ML estimates for possibly hypothetical materials

compound & symmetry & method & formation energy per atom [eV/atom] \\
\hline
Ag2SeBr8 & P-1 & ML-r2SCAN+rVV10 & -0.2 \\